Learned estimates of DFT results for materials that may not exist (not calculations):

Q: What does ML-DFT (r2SCAN) give for Te15HfMg16 [Fmm2]?
A: The ρ_calc is 3.93 g cm⁻³.

Q: What does ML-DFT (r2SCAN) give for SnGa2Sc [P4/mmm]?
A: The C44 is 24.7 GPa.